Estimated by a model fitted to DFT

With ML-r2SCAN+rVV10, we obtain for P-62m Pt2Ge(10-10) grown on F-43m CdS(110) (remark: this method failed a lab check: work of separation) a work per unit area to separate the interface into two free surfaces of 1.22 J m-2.

Calculations on Pm-3m RuAl(100) on P63/mmc K3Bi(10-11) with ML-r2SCAN+rVV10 (remark: this method failed a lab check: work of separation) yield a work per unit area to separate the interface into two free surfaces of 1.62 J m-2.